Estimates for ideal, clean interfaces

Task: estimate the ML-estimated r²SCAN+rVV10 result for tetragonal K2HgO2 (001) on hexagonal LaSeF (10-10).
Answer: work of separation 0.3 J/m²

Task: estimate the ML-estimated r²SCAN+rVV10 result for Pnma PbCl2(100) on P63mc BeO(11-20).
Answer: work of separation 0.4 J/m²

Q: What does ML-estimated r²SCAN+rVV10 give for monoclinic ZnSiO3 (110) on tetragonal AgInS2 (110)?
A: The work of separation is 0.7 J/m².

Task: estimate the ML-estimated r²SCAN+rVV10 result for I41/amd YSi2(001) on P63/mmc MnTe(10-10) (remark: this method failed a lab check: work of separation).
Answer: work of separation 0.8 J/m²

Q: What does ML-estimated r²SCAN+rVV10 give for trigonal Sb2Te (0001) on trigonal CaMg2Sb2 (0001) (remark: this method failed a lab check: work of separation)?
A: The work of separation is 0.4 J/m².

Q: What does ML-estimated r²SCAN+rVV10 give for orthorhombic AlInN2 (100) [wurtzite (11-20)] on cubic BaO (100)?
A: The work of separation is 2.1 J/m².

Q: What does ML-estimated r²SCAN+rVV10 give for tetragonal TiSb2 (112) on trigonal Ta2C (0001)?
A: The work of separation is 3.6 J/m².

Task: estimate the ML-estimated r²SCAN+rVV10 result for Pm-3m YZn(111) on P63/mmc Ta2GaC(0001).
Answer: work of separation 3.4 J/m²

Q: What does ML-estimated r²SCAN+rVV10 give for CuPd (110) in contact with YVO4 (110) (remark: this method failed a lab check: a work of adhesion's change between two substrates)?
A: The work of separation is 0.8 J/m².

Task: estimate the ML-estimated r²SCAN+rVV10 result for cubic Pd (111) on cubic Cs2SnCl6 (111) (remark: this method failed a lab check: work of separation).
Answer: work of separation 0.6 J/m²